ML-r2SCAN with hybrid band edges gives the Pr₀.₉La₀.₁O₁.₅/GaAs interface (remark: a learned potential made the glass; this method failed a lab check; 4f levels left out) a conduction band offset (Pr₀.₉La₀.₁O₁.₅ relative to GaAs) of 1.75 eV.